Estimates, from a fitted model

# ML-estimated volume per atom [Å³ per atom]; ML-estimated fusion temperature [K]
AsFe6K3P6Sr3 = 21.4, 1370
Bi2Cu2O2Se3 = 18.84, 1021
CeGeH2NaO7P2 = 12.28, 1161
HfTi5C6 (C2/m) = 10.89, 3295
CsFeSe2 = 31.6, 1123
C2BrO8F3 = 14.31, 236
Cu2HgBr4 = 26.7, 614
Cs2LiGaN2 = 19.77, 946